# ML estimates for real and hypothetical materials (not calculations)

Ca2GeO4 [No. 14], Ca_i migration, ion charge: 2, path: the easiest / ML-HSE06 on a learned potential's paths / migration energy barrier: 0.5 eV
CuGaSe2 [I-42d], Cu migration by the interstitial mechanism, charge: 1, path: the easiest / ML-r²SCAN on a learned potential's paths / migration energy barrier: 0.1 eV
Rb8AuIn11 [No. 176], Au vacancy diffusion, path: the easiest / ML-r²SCAN on a learned potential's paths / migration energy barrier: 1.4 eV
SrCuSi4O10 [P4/ncc], Sr migration by the vacancy mechanism, charge: 2, path: the easiest / ML-HSE06 on a learned potential's paths / migration energy barrier: 2.8 eV
Li4Ta3NbO12 [No. 146], Li_i migration, ion charge: 1, path: the easiest / ML-HSE06 on a learned potential's paths / migration energy barrier: 0.7 eV
Ca4Mn3O10 [No. 64], O vacancy diffusion, ion charge: -2, path: the easiest / ML-r²SCAN+U on a learned potential's paths / migration energy barrier: 0.7 eV
Ga3YO6 [No. 206], Ga vacancy diffusion, ion charge: 3, path: the easiest / ML-HSE06 on a learned potential's paths / migration energy barrier: 1.5 eV
MoTeS [P-3m1], S migration by the vacancy mechanism, path: the easiest / ML-HSE06 on a learned potential's paths / migration energy barrier: 1.7 eV
TiS2 [No. 70], S_i migration, path: the easiest / ML-r²SCAN on a learned potential's paths / migration energy barrier: 0.5 eV
BaSiO3 [No. 160], Ba vacancy diffusion, ion charge: 2, path: the easiest / ML-r²SCAN on a learned potential's paths / migration energy barrier: 2.6 eV
Mg2Pd6Cu [Fmmm], Pd migration by the vacancy mechanism, path: the easiest / ML-r²SCAN on a learned potential's paths / migration energy barrier: 1.0 eV
CaO [No. 225], Ca vacancy diffusion, ion charge: 2, path: the easiest / ML-HSE06 on a learned potential's paths / migration energy barrier: 2.0 eV
Ra5Sb3F [No. 140], Ra_i migration, ion charge: 2, path: the easiest / ML-r²SCAN+rVV10 on a learned potential's paths / migration energy barrier: 0.2 eV
LaCo2Mn [No. 51], Co vacancy diffusion, path: the easiest / ML-r²SCAN on a learned potential's paths / migration energy barrier: 1.1 eV
ordered Cd0.4375Zn0.0625Mg0.5 [No. 216], Mg_i migration, path: the easiest / ML-HSE06 on a learned potential's paths / migration energy barrier: 0.3 eV
Lu2O3 [No. 114], O vacancy diffusion, ion charge: -2, path: the easiest / ML-HSE06 on a learned potential's paths / migration energy barrier: 0.7 eV
Zr3Cu3C [No. 227], Cu_i migration, path: the easiest / ML-r²SCAN on a learned potential's paths / migration energy barrier: 0.5 eV
pyrochlore Ca2Ta2O7, Ca vacancy diffusion, ion charge: 2, path: the easiest / ML-r²SCAN on a learned potential's paths / migration energy barrier: 2.1 eV
CdGaAsS [No. 160], S_i migration, path: the easiest / ML-r²SCAN+rVV10 on a learned potential's paths / migration energy barrier: 0.5 eV
Li2Mg(NO3)4 [No. 14], Li_i migration, ion charge: 1, path: the easiest / ML-r²SCAN on a learned potential's paths / migration energy barrier: 0.4 eV
SAl3 [I4/mmm], Al migration by the vacancy mechanism, path: the easiest / ML-r²SCAN on a learned potential's paths / migration energy barrier: 0.6 eV
La2Se3 [No. 206], La vacancy diffusion, ion charge: 3, path: the easiest / ML-r²SCAN on a learned potential's paths / migration energy barrier: 1.4 eV
Zr11Nb4 [No. 225], Zr vacancy diffusion, path: the easiest / ML-r²SCAN on a learned potential's paths / migration energy barrier: 0.5 eV
BiSb [No. 216], Sb_i migration, path: the easiest / ML-r²SCAN+rVV10 on a learned potential's paths / migration energy barrier: 0.2 eV